However they are worded, all statements below give machine-learned estimates of the named method's results, not calculations or measurements. Some random noise has been added.

The ML-predicted HSE06 result for the stepwise interstitial binding energy of the defect in diamond-cubic Ge (Fd-3m) made by adding one Cu atom in an interstitial position to a vacant site bordered by two Bi in substitutional positions (remark: all defects neutral) is 2.2 eV.
The predicted vacancy-dopant cluster binding energy (amount by which the neutral cluster lies below all its isolated neutral parts) for a monovacancy with three Zn and one Sb substituted in its first shell in Si (silicon), using ML-predicted HSE06, is 7.22 eV.
The binding energy (positive if they attract) (between neutral defects) obtained with ML-predicted HSE06 for an Al substitutional on Ge paired with a Zr substitutional on Si (Al<sub>Ge</sub>–Zr<sub>Si</sub>) in zincblende SiGe (atomically ordered alloy) is 0.23 eV.
The value we adopt for the ML-predicted HSE06 complex binding energy (positive if bound) for neutral defects of a pair made of a C interstitial and a Li interstitial (Cᵢ–Liᵢ) in diamond-cubic Ge is 1.12 eV.
Property: E_bind (neutral defects, > 0 is attractive); system: a selenium substitutional next to a tantalum substitutional in α-germanium; ML-predicted HSE06 value: 1.49 eV.
With the ML-predicted HSE06 functional, the E_bind for neutral pair from neutral constituents (isolated defects minus complex) for a defect pair of a substitutional F impurity at the Si site and a substitutional Ba impurity at the Si site in zinc-blende Si0.5Ge0.5 (F-43m, No. 216, alloy in an ordered configuration) works out to 2.93 eV.
Using ML-predicted HSE06, we find that the pair binding energy for neutral pair from neutral constituents (isolated defects minus complex) for a pair made of a cobalt interstitial and a germanium vacancy (Coᵢ–V_Ge) in diamond-cubic Ge (Fd3̄m, no. 227) is 3.2 eV.
For a defect pair of a cobalt atom occupying a germanium lattice site and a calcium atom occupying a germanium lattice site (Co_Ge–Ca_Ge) in zinc-blende Si0.5Ge0.5 (modeled as an ordered alloy), we find the ML-predicted HSE06 E_b (energy cost of separating the pair) for neutral pair from neutral constituents to be about 0.91 eV.
At the ML-predicted HSE06 level, the interstitial detachment energy (cost of moving the added interstitial far from the cluster, all species neutral) for an extra Li atom between lattice sites bound to a vacancy decorated with three S on adjacent substitutional sites in elemental silicon is about 2.0 eV.
Within ML-predicted HSE06, the binding energy for neutral pair from neutral constituents (positive if bound) for Ta on the Si site neighboring Mn on the Si site (Ta$_{\mathrm{Si}}$–Mn$_{\mathrm{Si}}$) in zinc-blende Si$_{0.5}$Ge$_{0.5}$ (compositionally ordered alloy) comes to about 1.2 eV.
Turning to a vacancy of Si next to Ag on Ge's site in zinc-blende SiGe (F-43m, an ordered alloy), the ML-predicted HSE06 association energy (> 0 is attractive) for neutral pair from neutral constituents amounts to 2.0 eV.
The ML-predicted HSE06 functional places the complex binding energy (neutral pair from neutral constituents, energy cost of separating the pair) for the silver interstitial adjacent to the zinc interstitial in zinc-blende SiGe (F-43m, cubic, ordered alloy structure) at 0.8 eV.
Property: incremental interstitial binding energy; system: one Pt atom in an interstitial position bound to the C2V cluster in diamond cubic Si (Fd-3m) (remark: all defects neutral); ML-predicted HSE06 value: about 3.62 eV.
The association energy for neutral pair from neutral constituents (positive if bound) for a germanium vacancy paired with an oxygen interstitial defect in zinc-blende GeSi (F-43m, No. 216, ordered alloy structure), according to ML-predicted HSE06, is 2.35 eV.
